Rough figures, taken from calculations and perturbed at random

Crystal	Symmetry	Case	Theory	Remark	Result
hafnium zirconate (HfZrO4)	Pc	Mg_{Hf}-Sc_{Hf} pair, long-range-ordered alloy	approximate HSE	the host may rearrange around Mg_Hf–Sc_Hf(0); the host may rearrange around Mg_Hf(0)	association energy for neutral pair from neutral constituents (energy cost of separating the pair) 1.08 eV
MgO	Fm-3m	Al on Mg's site next to a vacancy of Mg	approximate HSE	-	association energy for p-type limit, E_F = E_v (energy cost of separating the pair) 0.03 eV
rutile titanium(IV) oxide	P42/mnm	Mg_{Ti}-H_{i} pair	approximate HSE	sensitive to the host's soft mode; the host may rearrange around Mg_Ti–H_i(+1)	association energy for Mg_{Ti}^{0} + H_{i}^{+} → (Mg_{Ti}-H_{i})^{+} (energy cost of separating the pair) 0.5 eV
HfO2	Pca21	Sc on Hf's site next to a vacancy of O	approximate HSE	-	association energy for Sc_{Hf}^{-} + v_{O}^{2-} → (Sc_{Hf}-v_{O})^{3-} (energy cost of separating the pair) -0.15 eV